These calculated values have been blurred a little, so none is exact.

The table lists the approximate DFT-r2SCAN lowest energy found at a separation of 3.65 Å relative to the nearest-neighbor pair (charge state +1) for a complex of F replacing O and Al replacing Ga in β-gallium oxide as 0.1 eV.
Turning to a complex of Sc replacing Ga and Be replacing Ga in hexagonal gallium nitride, the approximate DFT-r2SCAN lowest energy found at a separation of 4.5 Å relative to the nearest-neighbor pair (charge state -1) amounts to 0.0 eV.
With approximate DFT-r2SCAN, the lowest energy found at a separation of 4.64 Å relative to the nearest-neighbor pair (charge state 0) for a complex of N replacing O and Hf replacing La in A-lanthanum oxide is 0.4 eV.
What does approximate DFT-r2SCAN give for the lowest energy found at a separation of 2.52 Å relative to the nearest-neighbor pair (charge state 0) of a complex of a substitutional S dopant and a substitutional Mg dopant in carbon (Fd3̄m, No. 227)? 1.94 eV.
The approximate DFT-r2SCAN lowest energy found at a separation of 5.45 Å relative to the nearest-neighbor pair (charge state -1) for a complex of a substitutional Ge dopant and a substitutional B dopant in c-silicon is about 0.1 eV.
For a complex of a substitutional Al dopant and a substitutional Al dopant in diamond-cubic germanium, approximate DFT-r2SCAN gives the lowest energy found at a separation of 5.68 Å relative to the nearest-neighbor pair (charge state -2) as about -0.8 eV.
The value we adopt for the approximate DFT-r2SCAN lowest energy found at a separation of 4.47 Å relative to the nearest-neighbor pair (charge state 0) of a complex of N replacing O and Ge replacing Y in cubic yttrium oxide (Ia3̄, No. 206) is 1.17 eV.
The entry for a complex of Mg replacing Hf and F replacing O in monoclinic hafnium oxide (P2₁/c, No. 14) records the approximate DFT-r2SCAN lowest energy found at a separation of 4.87 Å relative to the nearest-neighbor pair (charge state -1) as about 0.7 eV.
Turning to F on O's site next to Sr on Zr's site in monoclinic ZrO2 (P21/c), the approximate DFT-r2SCAN lowest energy found at a separation of 4.31 Å relative to the nearest-neighbor pair (charge state -1) amounts to about 0.53 eV.
For a complex of a substitutional Si dopant and a substitutional Si dopant in α-germanium, approximate DFT-r2SCAN gives the lowest energy found at a separation of 5.68 Å relative to the nearest-neighbor pair (charge state 0) as about 0.18 eV.
Evaluating the lowest energy found at a separation of 5.08 Å relative to the nearest-neighbor pair (charge state +2) for Zr on In's site next to Zr on In's site in bixbyite In2O3 (Ia-3) with approximate DFT-r2SCAN gives 0.0 eV.
Question: For a complex of Ta replacing W and O replacing S in tungstenite (tungsten disulfide) (P6₃/mmc, No. 194), what is the lowest energy found at a separation of 4.6 Å relative to the nearest-neighbor pair (charge state -1) in approximate DFT-r2SCAN? Answer: about 0.46 eV.
